None of the values below was calculated or measured; each is a machine-learned estimate of what the named method would yield. Some random noise has been added.

With the ML-estimated r2SCAN meta-GGA functional, the interfacial work of separation (both surfaces relaxed, impurity retained by the one that binds it more strongly) for the interface between Cr(110) and Si2N2O(110) (sinoite structure) containing 1.3e15 atoms/cm² of chlorine (remark: not checked against measurements) works out to about 0.2 J/m^2.
When bismuth occupying one Si site at the boundary between SiGe(110) and a film of RhGa (remark: an idealized interface) is treated with ML-estimated r2SCAN meta-GGA, the segregation energy (dopant energy at the best interface site minus that inside the semiconductor) is -0.95 eV.
For an overlayer of W(110) on B-terminated W2B(001) (CuAl2 structure) with a sheet density of 3.2e14 chlorine atoms per cm² at the buried interface (remark: not checked against measurements), the relaxed work of adhesion at the ML-estimated r2SCAN meta-GGA level of theory is 1.2 J/m^2.
Next is a Cr dopant on a Zn site complexed with the O self-interstitial (Cr_Zn–Oᵢ) in ZnO (zinc oxide), where ML-estimated HSE06 hybrid DFT puts the binding energy (positive if they attract) (between neutral defects) at 3.0 eV.
The table lists the ML-estimated HSE06 hybrid DFT cumulative binding energy for a vacancy whose nearest neighbours include one Mg and one P in Ge (germanium) (remark: all defects neutral) as 3.4 eV.
We consider 1L-MoSe2 containing boron on the Mo sublattice and an added chromium atom on top of the layer as nearest neighbours, for which the ML-estimated HSE06 hybrid DFT pairing energy (isolated neutral defects minus neutral pair, positive if bound) is about 4.27 eV.
The ML-estimated HSE06 hybrid DFT prediction for the E_bind (positive = bound) for neutral pair from neutral constituents of the P_O–Cu_i complex in α-SnO is about 1.0 eV.
Note on the Se(O)-Pt(i) associate in zirconium(IV) silicate (I41/amd, No. 141): pairing energy (isolated defects minus complex) for neutral defects with ML-estimated HSE06 hybrid DFT is 0.99 eV.
ML-estimated r2SCAN meta-GGA predicts the interface segregation energy for the gold interstitial at the Y (hcp)/Si(110) interface (remark: an idealized interface) to be -3.64 eV.
The ML-estimated r2SCAN meta-GGA number for the work of separation (relaxed separated slabs minus the joined interface, per unit area, with the impurity on its preferred side) of an interface holding magnesium at 0.42 monolayer coverage between Fe(110) and Sc2O3(110) (bixbyite structure) (remark: not checked against measurements) is 1.7 J/m^2.
With the ML-estimated HSE06 hybrid DFT functional, the pairing energy for neutral pair from neutral constituents (isolated defects minus complex) for a pair made of a Zn substitutional on Ge and an Al interstitial (Zn_Ge–Al_i) in zinc blende SiGe (ordered alloy phase) works out to 2.4 eV.
According to ML-estimated r2SCAN meta-GGA, the segregation energy (best interface site versus semiconductor bulk, negative values favour pile-up) for the CoSi2/Ge(001) heterointerface hosting substitutional selenium on the Ge site (remark: an idealized interface) equals -2.4 eV.
The entry for Bi on In's site next to Br on As's site in CuAu-type InGaAs2 (an ordered alloy) records the ML-estimated HSE06 hybrid DFT pair binding energy (positive if bound) for neutral defects as about 0.8 eV.
The binding energy (isolated defects minus complex) for neutral pair from neutral constituents that ML-estimated HSE06 hybrid DFT assigns to the Au–Co complex (Au_i–Co_i) in cubic O3Sc2 is 3.9 eV.
As for one hafnium atom in an interstitial position at the Si(001) face beneath a layer of Cd (remark: an idealized interface), the bulk-to-interface transfer energy (dopant energy at the best interface site minus that in the semiconductor) with ML-estimated r2SCAN meta-GGA comes out at -1.85 eV.
